- a-Si0.46Pb0.43Hf0.11O1.57: ML-r2SCAN (remark: a learned potential made the glass) static dielectric constant 12.4
- amorphous Na62Ta38 oxide: ML-r2SCAN (remark: a learned potential made the glass) static dielectric constant 11.5
- a-B-N-C-H (20 at.% N, 19 at.% C and 14 at.% H, balance B, mass density 2.468 g cm⁻³): ML-r2SCAN (remark: a learned potential made the glass) static dielectric constant 9.3
- amorphous Si49Lu43Al8 oxide: ML-r2SCAN (remark: a learned potential made the glass) static dielectric constant 8.6